Output of a DFT surrogate for known or invented materials.

We ran ML-HSE06 hybrid DFT on HgCs2Cl4 [I4/mmm] and found that its predicted band-gap energy is 2.51 eV. We ran ML-HSE06 hybrid DFT on PaCsOH4 [C2/m] and found that its predicted band-gap energy is 2.95 eV. When Hf2ScYN4 [Imma] is calculated with ML-HSE06 hybrid DFT, the predicted band-gap energy is 0.00 eV. When SnFeTe [Pmn21] is calculated with ML-HSE06 hybrid DFT, the predicted band-gap energy is 0.00 eV. We ran ML-HSE06 hybrid DFT on joséite-A (Bi4TeS2) and found that its predicted band-gap energy is 0.00 eV. We ran ML-PBE0 on Al2SrAsPO7 [Cmcm] and found that its predicted band-gap energy is 6.20 eV. When CsLiHgTe2 [I-4m2] is calculated with ML-G0W0 with spin-orbit coupling, the predicted band-gap energy is 1.60 eV. We ran ML-HSE06 hybrid DFT on MgYSi3 [P63/mmc] and found that its predicted band-gap energy is 0.00 eV. When CuGeSe2 [P-1] is calculated with ML-DD-r2SCANH with spin-orbit coupling, the predicted band-gap energy is 1.23 eV. We ran ML-HSE06 hybrid DFT on C10H16Rh4Se3 [P21] and found that its predicted band-gap energy is 1.93 eV. When Ag3Ge3Te5Ir [C2/m] is calculated with ML-HSE06 hybrid DFT, the predicted band-gap energy is 0.09 eV. We ran ML-HSE06 hybrid DFT on AlNiLa2O6 [R-3] and found that its predicted band-gap energy is 1.69 eV. When MgMn2V2O8 [Amm2] is calculated with ML-HSE06 hybrid DFT, the predicted band-gap energy is 3.25 eV. When Hf2Rb4B7N7F12 [P21212] is calculated with ML-HSE06 hybrid DFT, the predicted band-gap energy is 5.24 eV. When PtMo7S16 [P1] is calculated with ML-HSE06 hybrid DFT, the predicted band-gap energy is 0.60 eV. We ran ML-HSE06 hybrid DFT on KCu2IrPtS5 [P-1] and found that its predicted band-gap energy is 1.45 eV. We ran ML-HSE06 hybrid DFT on Hf2TiIr2Au2P4 [Pm] and found that its predicted band-gap energy is 0.00 eV. When HgKP [P63/mmc] is calculated with ML-HSE06 hybrid DFT, the predicted band-gap energy is 0.22 eV. We ran an ML model of an optimally tuned hybrid with spin-orbit coupling on SnAgGa2Li3S7 [P21/m] and found that its predicted band-gap energy is 2.57 eV. We ran ML-HSE06 hybrid DFT on ZnSrCsCl5 [C2/c] and found that its predicted band-gap energy is 6.09 eV. When K2SmZrV3O12 [P213] is calculated with ML-HSE06 hybrid DFT (remark: 4f levels left out), the predicted band-gap energy is 4.85 eV. We ran ML-HSE06 hybrid DFT on Li3PSe4 [P-43m] and found that its predicted band-gap energy is 2.44 eV. When Cu24MnMgAs12 [P2221] is calculated with ML-HSE06 hybrid DFT, the predicted band-gap energy is 0.00 eV. When W2CuErO8 [P2/c] is calculated with ML-HSE06 hybrid DFT (remark: 4f levels left out), the predicted band-gap energy is 2.18 eV. We ran ML-HSE06 hybrid DFT on Ti3Sn3AsN7 [P31c] and found that its predicted band-gap energy is 0.71 eV. We ran ML-HSE06 hybrid DFT on Bi2MgYbCs2 [P-4m2] and found that its predicted band-gap energy is 1.14 eV. When Fr2WO2Cl4 [Imm2] is calculated with ML-PBE0, the predicted band-gap energy is 4.94 eV. We ran ML-HSE06 hybrid DFT on MgSe [Pnma] and found that its predicted band-gap energy is 3.24 eV. When La3Si2C2 [Cmcm] is calculated with ML-HSE06 hybrid DFT, the predicted band-gap energy is 0.00 eV. We ran ML-GW (G₀W₀@r2SCAN) on Ca6Si2GeN7 [P-1] and found that its predicted band-gap energy is 1.90 eV. When HgInCl [I4/mmm] is calculated with ML-HSE06 hybrid DFT, the predicted band-gap energy is 0.00 eV. When HfTe3 [P21/m] is calculated with ML-HSE06 hybrid DFT, the predicted band-gap energy is 0.00 eV.